Machine-learning estimates, not calculations

When Re on the Ga sublattice paired with Si substituting for As at nearest-neighbour distance in zinc-blende GaAs is calculated with surrogate HSE06, the binding energy for all-neutral constituents is 1.21 eV.
We ran estimated HSE06 on a Li_Al substitution beside Fe replacing an Al atom in 2H-AlN and found that its binding energy evaluated at mid-gap is 0.23 eV.
When the F_O-I_O pair in α-quartz SiO2 (P3221) is calculated with ML-estimated HSE06, the complex binding energy for total charge -1 is 1.23 eV.
We ran ML-HSE06 on interstitial F next to interstitial Mn in silicon and found that its energy gain upon F_i(+1) + Mn_i(0) → F_i–Mn_i(+1) is 1.26 eV.
When the Te_C-Te_C pair in 4H-SiC (P63mc) is calculated with ML-predicted HSE06, the binding energy (positive if they attract) (Te_C(0) + Te_C(+2) → Te_C–Te_C(+2)) is -0.03 eV.
When a complex of a Br atom occupying an O site and a C_O substitution in HfZrO4 (Pc) (an ordered alloy) is calculated with estimated HSE06, the charge-conserving binding energy for Br_O(+1) + C_O(+2) → Br_O–C_O(+3) is 0.34 eV.
We ran ML-estimated HSE06 on a vacancy of O next to interstitial Fe in ceria (CeO2) (Fm-3m) and found that its complex binding energy, v_O(0) + Fe_i(0) → v_O–Fe_i(0) is 0.8 eV.
When an O atom at an interstitial site beside a Be interstitial in monoclinic ZrO2 is calculated with ML-predicted HSE06, the equilibrium binding energy at the conduction band's bottom is 0.19 eV.
When the first-neighbour pair formed by a single Mg atom replacing C and a single Cl atom replacing C in cubic diamond (C) is calculated with estimated HSE06, the pair binding energy at total charge +1 is 5.82 eV.
When the first-neighbour pair formed by an extra Li atom between lattice sites and an interstitial Li atom in HfO2 (Pca21) is calculated with ML-HSE06, the pair binding energy at total charge 0 is 0.62 eV.
We ran ML-predicted HSE06 on Ga in place of one O atom paired with Hf in place of one Mg atom in MgO (Fm-3m) and found that its binding energy associated with Ga_O(+1) + Hf_Mg(+2) → Ga_O–Hf_Mg(+3) is -0.39 eV.
We ran estimated HSE06 on Sc on the Ge site paired with a H interstitial in rutile GeO2 and found that its charge-neutral pair binding energy is 4.01 eV.
We ran ML-estimated HSE06 on the Zr-on-Si substitution directly beside Mn on the Si sublattice in β-Si3N4 and found that its energy gain upon Mn_Si(-2) + Zr_Si(-1) → Mn_Si–Zr_Si(-3) is -0.56 eV.
We ran ML-HSE06 on an In_Al substitution next to a Cu_i interstitial in corundum (Al2O3) and found that its binding energy of the +2 complex is 0.09 eV.
We ran ML-HSE06 on substitutional F on the O sublattice paired with substitutional P on the Zn sublattice in wurtzite ZnO and found that its pair binding energy at total charge +4 is -1.46 eV.
We ran surrogate HSE06 on the Mo-on-Ti substitution in the first coordination shell of Cr at an interstitial site in rutile TiO2 and found that its neutral complex dissociation energy is 0.36 eV.